Rough figures, taken from calculations and perturbed at random

We ran approximate HSE06 on the Sn_In-H_i pair in crystalline InGaZnO4, with Ga and Zn ordered in rows (remark: at or just beyond a band edge in HSE06) and found that its transition level for +2/0 relative to the VBM is 3.17 eV.

When an empty Si lattice site immediately neighbouring an extra H atom between lattice sites in hafnon, HfSiO4 is calculated with approximate HSE06 (remark: the host may rearrange around v_Si–H_i(+1); the host may rearrange around v_Si–H_i(0)), the E(+1/0) − E_VBM is 2.08 eV.

We ran approximate HSE06 on the N_P-O_P complex in zinc-blende InP (F-43m) and found that its E(0/-1) − E_VBM is 1.56 eV.

When substitutional Ge on the Al site as a nearest neighbour of N at an interstitial site in wurtzite AlN is calculated with approximate HSE06, the 0/-2 thermodynamic level (from VBM) is 4.19 eV.

When the nearest-neighbour configuration of B occupying one C site and the B-on-C substitution in 3C-SiC is calculated with approximate HSE06, the ε(-1/-2) above the valence band maximum is 0.98 eV.

When iron in place of one gallium atom beside carbon replacing a gallium atom in wurtzite GaN is calculated with approximate HSE06, the +1/0 level relative to the VBM is 1.95 eV.

When the nearest-neighbour pair of a single F atom replacing S and the Mo vacancy in molybdenite (MoS2) (P63/mmc) is calculated with approximate HSE06, the energy of the -1/-2 transition above the valence band top is 1.31 eV.

When the S-on-P substitution paired with one N atom in place of a host P atom at nearest-neighbour distance in zinc-blende GaP (F-43m) is calculated with approximate HSE06 (remark: the host may rearrange around N_P–S_P(-1)), the transition level above valence band (+1/-1) is 1.74 eV.

When the first-neighbour pair formed by substitutional Sn on the Si site and the Zn-on-Si substitution in silicon is calculated with approximate HSE06, the thermodynamic -1/-2 level above the valence band is 1.17 eV.

We ran approximate HSE06 on substitutional O on the N site directly beside the V_N defect in beta-Si3N4 (remark: O_N–v_N(-2) has rearranged away from the named sites) and found that its -1/-2 thermodynamic level (from VBM) is 4.11 eV.

When the Al_Y-H_i pair in bixbyite Y2O3 is calculated with approximate HSE06, the transition level above valence band (+1/-1) is 3.47 eV.

When C on O's site next to C on O's site in β-Ga2O3 is calculated with approximate HSE06, the transition level for +2/+1 relative to the VBM is 2.68 eV.

We ran approximate HSE06 on Mg on Hf's site next to Sc on Hf's site in polar orthorhombic HfO2 and found that its transition level above valence band (-1/-3) is 1.81 eV.

We ran approximate HSE06 on Ca substituting for Al directly beside a vacancy on the O sublattice in alpha-Al2O3 (R-3c) and found that its 0/-1 charge-state transition energy above the VBM is 5.33 eV.

We ran approximate HSE06 on substitutional La on the Hf sublattice in HfZrO4 (Pc) (an ordered alloy) (remark: the host may rearrange around La_Hf(+1); the host may rearrange around La_Hf(+2)) and found that its position of the +2/+1 level above the VBM is 0.05 eV.

When one N atom in place of a host O atom paired with the Sr-on-Zr substitution at nearest-neighbour distance in monoclinic ZrO2 is calculated with approximate HSE06, the transition level above valence band (+3/+2) is 1.57 eV.

When C on B's site next to a vacancy of B in cubic BN is calculated with approximate HSE06, the (0/-1) level measured from the valence band maximum is 2.64 eV.

We ran approximate HSE06 on Si at a site normally held by Al directly beside a vacancy left by a missing O atom in rhombohedral LaAlO3 and found that its transition level above valence band (+2/+1) is 3.57 eV.

We ran approximate HSE06 on N substituting for Se and a single W vacancy on neighbouring sites in 2H-WSe2 (remark: N_Se–v_W(0) is lower with its parts further apart) and found that its transition level above valence band (0/-1) is 0.36 eV.

When the nearest-neighbour configuration of a single Be atom replacing Ga and the Zn_Ga substitutional defect in CuAu-I ordered InGaAs2 (P-4m2) (an ordered alloy) is calculated with approximate HSE06 (remark: at or just beyond a band edge in HSE06), the 0/-2 level relative to the VBM is 0.38 eV.

When a vacancy on the O site in alpha-BeO is calculated with approximate HSE06 (remark: some electrons of v_O(-4) may be the host's own; v_O(-4) has rearranged away from the named sites; v_O(-4) may not be converged; the host may rearrange around v_O(-4)), the thermodynamic -2/-4 level above the valence band is 8.07 eV.

When substitutional arsenic on the germanium sublattice next to a V_Ge vacancy in diamond-cubic Ge (Fd-3m) is calculated with approximate HSE06, the (0/-1) level measured from the valence band maximum is 0.14 eV.

When substitutional O on the C site paired with substitutional B on the C site at nearest-neighbour distance in C (Fd-3m) is calculated with approximate HSE06, the -1/-2 thermodynamic level (from VBM) is 4.89 eV.

When C on N's site next to a vacancy of N in orthorhombic Si2N2O is calculated with approximate HSE06 (remark: C_N–v_N can rearrange into a lower defect; at or just beyond a band edge in HSE06), the transition level for -2/-3 relative to the VBM is 6.7 eV.